- Ca2SbGaO6 (P21/c, monoclinic): ML-DFT (r2SCAN) electron effective mass 0.42 m_0
- V2CePbO8 (I-4m2, tetragonal), T/K = 300: ML-DFT (r2SCAN) phonon thermal conductivity of the isotopically pure crystal 2.56 W/mK
- glassy Ge16Se57Te27: ML-DFT (r2SCAN) (remark: a learned potential made the glass) dielectric constant κ (static) 13.6
- Rb2K2ZrPo4 (C2/c): ML-hybrid DFT (HSE06) predicted E_gap 2.28 eV